At the ML-r2SCAN level, CsNaLi₂Ca₂Mg₂P₄ (P2₁/c, no. 14) shows a hole effective mass of 0.87 m_0.